Q: What does ML-DFT (r2SCAN) give for the (01-12) surface of MgCuF6 (space group R-3) (from the bulk band edges)?
A: The ionization energy is 9.7 eV.

Q: What does ML-hybrid DFT (HSE06) give for the (010) face of RuH16C8O2Cl2 (space group No. 2) (from the bulk band edges)?
A: The ionization energy is 5.2 eV.

Task: estimate the ML-hybrid DFT (HSE06) result for the (001) face of Ge1 Se6 Si2 (space group No. 15) (from the bulk band edges).
Answer: ionization energy 6.2 eV

Q: What does ML-r2SCAN+U give for the (1-10) face of Mg9 O10 (space group No. 2) (from the bulk band edges)?
A: The ionization energy is 5.1 eV.

Q: What does ML-DFT (r2SCAN) give for the (110) face of H8 N4 Th5 (space group No. 12) (from the bulk band edges)?
A: The ionization energy is 4.1 eV.

Task: estimate the ML-r2SCAN+rVV10 result for the (010) face of O4 Sn1 Sr3 (space group No. 31) (from the bulk band edges).
Answer: ionization energy 3.9 eV

Task: estimate the ML-hybrid DFT (HSE06) result for the (-111) face of B6 Ca1 O12 Sr1 Zn1 (space group No. 2) (from the bulk band edges).
Answer: ionization energy 7.9 eV

Task: estimate the ML-DFT (r2SCAN) result for the (110) surface of SrB4S7 (space group Pmn21) (from the bulk band edges).
Answer: ionization energy 5.8 eV

Task: estimate the ML-hybrid DFT (HSE06) result for the (10-12) face of As4 Ge1 S7 (space group No. 164) (from the bulk band edges).
Answer: ionization energy 5.3 eV

Q: What does ML-DFT (r2SCAN) give for the (0001) face of Gd1 O14 Rb1 Rh4 Te2 (space group No. 147) (from the bulk band edges)?
A: The ionization energy is 4.1 eV.

Task: estimate the ML-hybrid DFT (HSE06) result for the (110) face of C2 O4 Pb1 (space group No. 2) (from the bulk band edges).
Answer: ionization energy 7.1 eV

Q: What does ML-hybrid DFT (HSE06) give for the (010) face of Ca1 O6 V2 (space group No. 12) (from the bulk band edges)?
A: The ionization energy is 8.3 eV.

Task: estimate the ML-DFT (r2SCAN) result for the (011) face of O6 Pd1 V2 (space group No. 2) (from the bulk band edges).
Answer: ionization energy 7.1 eV

Q: What does ML-hybrid DFT (HSE06) give for the (31-2) face of As8 Bi8 O23 (space group No. 1) (from the bulk band edges)?
A: The ionization energy is 5.7 eV.

Task: estimate the ML-hybrid DFT (HSE06) result for the (001) face of Dy1 F1 H6 Li4 O6 (space group No. 12) (from the bulk band edges) (remark: 4f levels left out).
Answer: ionization energy 6.4 eV

Q: What does ML-DFT (r2SCAN) give for the (100) face of C1 Li1 O10 Rb1 Si4 (space group No. 2) (from the bulk band edges)?
A: The ionization energy is 6.5 eV.

Task: estimate the ML-r2SCAN+U result for the (100) surface of MnCr2O4 (space group Pnma) (from the bulk band edges).
Answer: ionization energy 4.6 eV

Task: estimate the ML-DFT (r2SCAN) result for the (001) surface of Cd4(OH)S3Cl (space group P21/m) (from the bulk band edges).
Answer: ionization energy 6.7 eV

Task: estimate the ML-DFT (r2SCAN) result for the (101) face of B1 Cs1 F4 (space group No. 62) (from the bulk band edges).
Answer: ionization energy 8.9 eV

Q: What does ML-hybrid DFT (HSE06) give for the (001) surface of FrY(BH4)4 (space group I41/a) (from the bulk band edges)?
A: The ionization energy is 8.5 eV.

Task: estimate the ML-hybrid DFT (HSE06) result for the (101) face of Be2 Eu2 Ge1 O7 (space group No. 113) (from the bulk band edges).
Answer: ionization energy 7.1 eV

Task: estimate the ML-r2SCAN+U result for the (011) face of Co1 K4 S4 (space group No. 2) (from the bulk band edges).
Answer: ionization energy 3.8 eV

Task: estimate the ML-DFT (r2SCAN) result for the (010) surface of Mg2SnTiLi4 (space group Pmn21) (from the bulk band edges).
Answer: ionization energy 3.4 eV

Q: What does ML-DFT (r2SCAN) give for the (110) face of Al1 Ba2 O14 Sr3 Ta3 (space group No. 121) (from the bulk band edges)?
A: The ionization energy is 5.4 eV.

Task: estimate the ML-DFT (r2SCAN) result for the (001) face of B6 Ge1 Na1 (space group No. 63) (from the bulk band edges).
Answer: ionization energy 5.2 eV

Q: What does ML-hybrid DFT (HSE06) give for the (110) face of As2 Sr2 Zn1 (space group No. 36) (from the bulk band edges)?
A: The ionization energy is 3.3 eV.

Q: What does ML-r2SCAN+U give for the (11-20) surface of AgCoF3 (space group R-3c) (from the bulk band edges)?
A: The ionization energy is 6.5 eV.

Q: What does ML-DFT (r2SCAN) give for the (001) face of Ba2 F1 O3 Sc1 (space group No. 129) (from the bulk band edges)?
A: The ionization energy is 3.7 eV.

Task: estimate the ML-hybrid DFT (HSE06) result for the (001) surface of Li3AlF6 (space group Pna21) (from the bulk band edges).
Answer: ionization energy 10.0 eV

Q: What does ML-hybrid DFT (HSE06) give for the (111) face of C9H12N4O (space group No. 4) (from the bulk band edges)?
A: The ionization energy is 6.3 eV.

Task: estimate the ML-hybrid DFT (HSE06) result for the (110) face of Gd2 O12 W3 (space group No. 198) (from the bulk band edges).
Answer: ionization energy 9.9 eV

Task: estimate the ML-hybrid DFT (HSE06) result for the (110) face of Al2 Mg1 O4 (space group No. 227) (from the bulk band edges).
Answer: ionization energy 7.9 eV